Estimates for ideal, clean interfaces

Al(110) [Fm-3m] covered by SrHg(100) [Pm-3m] was studied in ML-predicted r²SCAN+rVV10, where its work of separation (WoS) equals 1.7 J/m^2.